ML-r²SCAN+rVV10 predicts that C4H14N16O2 (P-1, No. 2) has a formation energy of -0.08 eV per atom.
ML-r²SCAN+U gives RbBaBiInO6 (Amm2) a formation energy of -1.70 eV per atom.